Estimated by a model fitted to DFT

We ran surrogate HSE06 on substitutional Ca on the Si sublattice paired with a Na atom at an interstitial site in low quartz (SiO2) and found that its binding energy (Fermi level at the conduction band's bottom) is 0.63 eV. We ran ML-estimated HSE06 on the Sc_Zr-Te_O pair in HfZrO4 (Pc) (an ordered alloy) and found that its energy gain upon Sc_Zr(-1) + Te_O(+4) → Sc_Zr–Te_O(+3) is 1.47 eV. We ran ML-predicted HSE06 on a nearest-neighbor pair of a Cu_Mg substitution and substitutional C on the Mg sublattice in rock-salt MgO and found that its neutral complex dissociation energy is 1.99 eV. We ran surrogate HSE06 on Al on the Ti sublattice with Na occupying one Ti site as its nearest neighbour in rutile TiO2 and found that its binding energy at E_F = the host's own trapped hole's level is 0.49 eV. When carbon at a nitrogen site paired with titanium at a gallium site in wurtzite GaN (P63mc) is calculated with surrogate HSE06, the binding energy associated with C_N(0) + Ti_Ga(+1) → C_N–Ti_Ga(+1) is 0.07 eV. We ran surrogate HSE06 on the 1NN complex of one Ag atom in place of a host W atom with the Re_W substitutional defect in 2H-WSe2 and found that its neutral complex dissociation energy is 1.16 eV. We ran ML-HSE06 on a complex of Y at a site normally held by Zr and C on the Zr sublattice at nearest-neighbour separation in monoclinic ZrO2 (P21/c) and found that its binding energy evaluated at the host's own trapped hole's level is 0.84 eV. When Bi replacing a Si atom next to a Cl atom occupying a C site in 4H-SiC is calculated with ML-estimated HSE06, the binding energy of the complex formed via Bi_Si(-1) + Cl_C(0) → Bi_Si–Cl_C(-1) is 1.34 eV.